ML estimates for possibly hypothetical materials:

ML-r²SCAN+rVV10 predicts that In2HfI6 [R-3] has a shear modulus of 7.0 GPa.
ML-r2SCAN predicts that indium orthoarsenate (InAsO4) [I41md] has a shear modulus of 85 GPa.
ML-r2SCAN predicts that K2Mg5B4N8 [C2/c] has a shear modulus of 23.9 GPa.
ML-r²SCAN+rVV10 gives In4SnTe4 [I-4] a shear modulus of 13.8 GPa.